A fitted model's guesses for materials that may not exist (not simulated directly).

melt-quenched amorphous Nb₂O₅-PbO (molar ratio 43.9:56.1) by ML-r2SCAN with HSE06's shift (remark: a learned potential made the glass; this method failed a lab check) → estimated Tauc band gap 3.86 eV
triclinic H₁₁C₅S₂N₁₀ in P1̄ by ML-HSE06 hybrid DFT → estimated E_gap 3.41 eV
rhombohedral SrLa₂Cr intermetallic in R3̄m by ML-r2SCAN meta-GGA → formation energy per atom 0.15 eV/atom
Ta₂Se (001) on a cubic BN (110) substrate, lattice match 2 by ML-r2SCAN+rVV10 with HSE06 band edges (remark: this method failed a lab check) → Schottky barrier height for electrons 1.81 eV
MgS (100)/La₃TaO₇ (110) interface by ML-r2SCAN+rVV10 (remark: this method failed a lab check) → W_sep 0.83 J/m²
rhombohedral lithium tin oxide Li₈SnO₆ in R3̄ by ML-r2SCAN meta-GGA → static dielectric constant ε0 10.1
cubic Nb₆RuAl intermetallic in Pm3̄ by ML-r2SCAN meta-GGA → estimated E_gap 0.00 eV
Hf (0001) on ZnTiO₃ (0001) by ML-r2SCAN+rVV10 with HSE06 band edges → Schottky barrier height for electrons 0.72 eV
(001)-oriented orthorhombic yttrium selenide Y₂Se₃ surface in Pnma by ML-r2SCAN+rVV10 → E_vac − E_VBM 5.41 eV
monolayer WSi₂N₄/ZrSiSe by ML-r2SCAN+rVV10 with HSE06 band edges (remark: this method failed a lab check) → Schottky barrier height for electrons 1.98 eV
monoclinic zirconium platinum oxide Zr₄Pt₂O in P2₁/m by ML-r2SCAN meta-GGA → plasma frequency 2.60 eV
Hf6Zr3TaN5 in P2/m by ML-r2SCAN meta-GGA → room-temperature resistivity 41.1 μΩ-cm
CdInSbTe in R3m, Mo on Sb's site by ML-r2SCAN+rVV10 with HSE06 band edges (remark: further charges may be stable) → (1+/0) level relative to the valence band maximum 0.12 eV
Ba4Ga2O7 in P21/c, C on O's site, in the growth that favours it most by ML-r2SCAN with HSE06 band edges (remark: further charges may be stable) → defect formation energy at mid-gap 3.19 eV
(010)-oriented orthorhombic Nb₆I₁₃F surface in C222₁ by ML-r2SCAN+rVV10 → surface energy σ 0.15 J/m²
scheelite-type EuVO₄, Eu vacancy migration, ion charge: 3, path: the easiest by ML-r2SCAN on a learned potential's paths → migration energy 2.49 eV
tetragonal LiNiCdSiS₄ in I4̄ by ML-r2SCAN meta-GGA → αV/3 at room temperature 9.0 ×10⁻⁶ K⁻¹
SnO (001)/K₃AuO (100) heterojunction by ML-r2SCAN+rVV10 with HSE06 band edges → Ev(SnO) - Ev(K₃AuO) 0.39 eV
melt-quenched amorphous GeO₂-SiO₂-Ta₂O₅ (molar ratio 54:40.2:5.8) by ML-r2SCAN meta-GGA (remark: a learned potential made the glass) → low-frequency dielectric constant 5.66
Ga₀.₈₇₅Al₀.₁₂₅As–Ga₀.₈₇₅Al₀.₁₂₅P heterointerface, strained to GaAs (001) by ML-HSE06 + SOC (remark: this method failed a lab check) → Ec(Al₀.₁₂₅Ga₀.₈₇₅P) - Ec(Al₀.₁₂₅Ga₀.₈₇₅As) -0.07 eV
Pd₂Ge (101̄1)/InGaP₂ (100) [zincblende (110)] interface, lattice match 2 by ML-r2SCAN+rVV10 (remark: this method failed a lab check) → W_sep 1.67 J/m²
TaTe₂ (201̄) on a Gd₂Ti₂O₇ (110) substrate by ML-r2SCAN+rVV10 with HSE06 band edges (remark: this method failed a lab check; 4f levels left out) → Schottky barrier height for electrons 2.15 eV
bilayer CrPSe4 by ML-r2SCAN+rVV10 (remark: this method failed a lab check) → work of separation W_sep 0.266 J/m²
amorphous B0.6Ge0.4O1.24N0.31 on 4H-SiC by ML-r2SCAN with hybrid band edges (remark: a learned potential made the glass; this method failed a lab check) → Ec(B₀.₆Ge₀.₄O₁.₂₄N₀.₃₁) - Ec(4H-SiC) 1.84 eV
Ba0.5Pb0.5ZrO3/Sr0.5Ca0.5ZrO3 on LaInO3(001) by an ML model of a dielectric-dependent hybrid + SOC (remark: this method failed a lab check) → Ev(Ba₀.₅Pb₀.₅ZrO₃) - Ev(Sr₀.₅Ca₀.₅ZrO₃) 0.95 eV
AlN–In₀.₀₆₂₅Al₀.₁₈₇₅Ga₀.₇₅N heterointerface, strained to Mg₀.₃₁₂₅Zn₀.₆₈₇₅O (0001) by ML-HSE06 + SOC (remark: this method failed a lab check) → Ec(In₀.₀₆₂₅Al₀.₁₈₇₅Ga₀.₇₅N) - Ec(AlN) -1.28 eV
tetragonal Hf₂RuPdBi₂ intermetallic in I4̄2d, C_{Bi} center by ML-r2SCAN with HSE06 band edges (remark: further charges may be stable) → (1+/0) level relative to the valence band maximum 0.22 eV
KBe4Si4 in I422, (310) surface by ML-r2SCAN meta-GGA → work function φ 3.60 eV
Al (001) on Re-ended ReB₂ (0001) by ML-r2SCAN+rVV10 (remark: this method failed a lab check) → W_sep 4.27 J/m²
HfPd₃ on ZnO (101̄0) by ML-r2SCAN with HSE06 band edges (remark: this method failed a lab check) → Schottky barrier height for electrons -0.12 eV
Ba₀.₇Si₀.₃O₀.₉₅N₀.₂₄ deposited on 4H-SiC by ML-r2SCAN with hybrid band edges (remark: a learned potential made the glass; this method failed a lab check) → Ec(Ba₀.₇Si₀.₃O₀.₉₅N₀.₂₄) - Ec(4H-SiC) 0.24 eV
orthorhombic gadolinium scandium rhodium boride GdScRhB₆ in Pbam by ML-r2SCAN meta-GGA → bulk modulus K 212 GPa